In place of calculations or measurements, all entries below give a machine-learned model's estimate of what the named method would yield. Some random noise has been added.

Turning to the nearest-neighbour pair of interstitial Ni and an extra C atom between lattice sites in zinc-blende ZnS, the ML-predicted HSE06 pair stabilization energy (energy saved by combining two neutral defects into a neutral complex) amounts to 3.3 eV.
For Ge containing an extra Cu atom between lattice sites attached to a cluster of three B substituted next to a vacancy (remark: all defects neutral), the ML-predicted HSE06 interstitial-to-cluster binding energy is 2.91 eV.
For the interface between Au(111) and BaO-ended BaZrO3(001) (cubic perovskite structure) containing an amount of F equivalent to 0.79 ML (remark: this method failed a lab check: a work of adhesion's change between two substrates), we find the ML-predicted r2SCAN+rVV10 work of separation after relaxation to be about 0.67 J/m².
Entry for an extra Na atom between lattice sites at the buried interface of Sb (arsenic type)-covered Si(001) (remark: an idealized interface): ML-predicted r2SCAN interfacial segregation energy (energy at the preferred interface site, taking the semiconductor interior as zero) = about -2.20 eV.
System: an interstitial Fe atom and an interstitial Fe atom in adjacent positions in the zinc-blende BAs lattice; functional: ML-predicted HSE06; binding energy (energy released when two neutral defects form a neutral pair): 1.14 eV.
Question: For the first-neighbour pair formed by interstitial Nb and Mo at an interstitial site in rhombohedral LaAlO3, what is the binding energy (energy released when two neutral defects form a neutral pair) in ML-predicted HSE06? Answer: 2.60 eV.
The value we adopt for the ML-predicted HSE06 total cluster binding energy of the vacancy-centred SeSb2V cluster in silicon (remark: all defects neutral) is about 5.94 eV.
Density functional theory with ML-predicted r2SCAN puts the interfacial work of separation (both surfaces relaxed, impurity retained by the one that binds it more strongly) for the Au(001)/SiO2(101) (α-cristobalite structure) interface after the addition of H at 8.2 atoms per nm² (remark: not checked against measurements) at 0.0 J/m2.
Property: neutral binding energy (referenced to the two isolated neutral defects, positive if pairing is favoured); system: the nearest-neighbour pair of the Co_i defect and one Sc atom in place of a host Y atom in bixbyite Y2O3; ML-predicted HSE06 value: about 1.34 eV.
Evaluating the interfacial work of separation (both surfaces relaxed, impurity retained by the one that binds it more strongly) for B-ended aluminium diboride-type AlB2(0001) covered first with 0.86 ML of Mn and then with Cd(0001) (remark: not checked against measurements) with ML-predicted r2SCAN gives 2.0 J/m2.
For reference, the ML-predicted r2SCAN interface segregation energy for substitutional Al on the Si site located at the Si(111)/Cu boundary (remark: an idealized interface) is about -1.3 eV.
[ML-predicted HSE06] The binding energy (drop in energy from two distant neutral defects to one neutral pair) for a single Cl atom replacing Se adjacent to an interstitial Ta atom in ZnSe (F-43m) is 0.5 eV.
